Approximate values from a learned model (not simulated directly):

Task: estimate the ML-r2SCAN result for Ca3O6PSc [C2/c].
Answer: Eg (r2SCAN, no SOC) 2.45 eV